Compound  Space group  Case  Theory  Remark  (0/−1) defect level above the top of the valence band [eV]
Zn3O(SeO4)2  P2_1/m  Cu_Zn center  ML-HSE06  further charges may be stable  3.41
olivine-type Ca2SiSe4  -  Cl_Se center  ML-HSE06  further charges may be stable  2.56
HfO3  P2_1/c  N_O center  ML-HSE06  further charges may be stable  2.69
BeZn4Te4S  Imm2  V_S center  ML-r2SCAN+rVV10 with HSE06 band edges  further charges may be stable  1.64
LiZnPSe4  I-4  V_P center  ML-r2SCAN+rVV10 with HSE06 band edges  further charges may be stable  1.62
Al2GeSe  I-42d  Mg_Al center  ML-r2SCAN with HSE06 band edges  further charges may be stable  0.74
Rb2PbThSe4  P2/m  V_Se center  ML-DD-RSH-CAM  further charges may be stable  2.57
InSe (indium monoselenide)  P6_3/mmc  N_Se center  ML-HSE06  further charges may be stable  0.35
CaInO(BO3)  Ccc2  Au_O center  ML-r2SCAN with HSE06 band edges  further charges may be stable  3.20
SrY2O4 (strontium yttrium oxide)  Pnma  C_O center  ML-HSE06  further charges may be stable  3.15
Ge2SiAs3  C2/m  V_Si center  ML-r2SCAN+rVV10 with HSE06 band edges  further charges may be stable  0.61
KCuMnS2  I-4m2  Cu_Mn center  ML-HSE06  further charges may be stable  0.68
Sr3Ga3SbSi2O14  P321  Al_Sb center  ML-r2SCAN with HSE06 band edges  further charges may be stable  1.79
Ba2Si5N8  Pmn2_1  B_Si center  ML-HSE06  further charges may be stable  0.86
CdInPSe  R3m  Si_P center  ML-HSE06  further charges may be stable  0.33
La3CrO6  Cmc2_1  P_Cr center  ML-HSE06  further charges may be stable  3.15
CaMgSi  Pnma  Li on Mg's site  ML-HSE06  further charges may be stable  0.00
TiO2 (titanium dioxide)  P2_1/c  Al_Ti center  ML-r2SCAN with HSE06 band edges  further charges may be stable  0.60
ZnGeAsP  Cc  C on As's site  ML-r2SCAN with HSE06 band edges  further charges may be stable  0.01
CaZnO2  Pna2_1  N_O center  ML-HSE06  further charges may be stable  2.15
ZnAlAsSe  R3m  C_As center  ML-DD-RSH-CAM  further charges may be stable  0.07
NaCuTiS3  Pnma  Cr_Ti center  ML-r2SCAN with HSE06 band edges  further charges may be stable  0.50
AgBO2  Cc  N on O's site  ML-HSE06  further charges may be stable  1.07
YOF (yttrium oxyfluoride)  P4/nmm  Ba_Y center  ML-HSE06  further charges may be stable  0.91